Crystal	Space group	System	Theory	Remark	Result
NiZr$_{3}$Si$_{2}$	#194	(10$\bar{1}$2) face	ML-r2SCAN+rVV10	-	work function 3.74 eV
K$_{4}$GePdSe$_{2}$O$_{8}$	#9	(010) face, from the bulk band edges	ML-r2SCAN+U	-	ionization energy 4.30 eV
TbNaO$_{4}$	#15	(010) face	ML-r2SCAN	-	surface energy 0.62 J/m2
La$_{2}$CuSi$_{3}$	#25	Cu_Si–Si_Cu double antisite, charge: 0	ML-r2SCAN	-	energy to exchange two nearby atoms 0.36 eV
Ag3B9Mo9Ir3Pt8	R3m	-	ML-r2SCAN	-	phonon-limited resistivity at 300 K 55 μΩ cm
a-Zr$_{0.59}$Al$_{0.23}$B$_{0.18}$O$_{1.795}$	-	-	ML-r2SCAN	a learned potential made the glass	static dielectric constant 16.6
HfN (100) (Fm$\bar{3}$m) with a TiO$_{2}$ (100) (P4$_{2}$/mnm) overlayer	-	-	ML-r2SCAN+rVV10	this method failed a lab check	work of separation 2.16 J/m²
amorphous Sn58In21Zn13Co8 oxide	-	-	ML-r2SCAN+rVV10	a learned potential made the glass	Young's modulus 120 GPa
La0.5Bi0.5Al0.5Sc0.5O3/SrSnO3 on KNbO3(001)	-	-	an ML model of a dielectric-dependent hybrid+SOC	this method failed a lab check	hole barrier from the first layer into the second 1.36 eV
In$_{0.5625}$Al$_{0.1875}$Ga$_{0.25}$As$_{0.9375}$P$_{0.0625}$/In$_{0.1875}$Al$_{0.5625}$Ga$_{0.25}$As$_{0.4375}$Sb$_{0.5625}$, coherently strained to (110)-oriented In$_{0.625}$Al$_{0.375}$As	-	-	ML-HSE06+SOC	this method failed a lab check	electron barrier from the first layer into the second 0.80 eV
amorphous Si52La25Ti13Zr10 oxide	-	-	ML-r2SCAN	a learned potential made the glass	static dielectric constant 12.0
Ga (010) bonded to ZnTiO$_{3}$ (10$\bar{1}$4)	-	-	ML-r2SCAN+rVV10	this method failed a lab check	work of separation 0.88 J/m²
VWO$_{4}$	#7	-	ML-r2SCAN+U+rVV10	-	bulk modulus 225 GPa
NiGaSn	P-62c	Ga and Sn on each other's sites, charge: 0	ML-r2SCAN	-	energy to exchange two nearby atoms 0.33 eV
Ag$_{2}$MgGeO$_{4}$	#82	-	ML-HSE06	-	estimated band gap 1.95 eV
film of Ti$_{0.6}$Y$_{0.4}$O$_{1.8}$ on Si$_{3}$Ge	-	-	ML-r2SCAN with hybrid band edges	a learned potential made the glass; this method failed a lab check	electron barrier 0.84 eV